Estimates from a network trained on simulations for possibly hypothetical materials:

ML-r2SCAN+U gives the (111) surface of NiNb2O6 (P42/mnm) a surface energy σ of 1.2 J m⁻².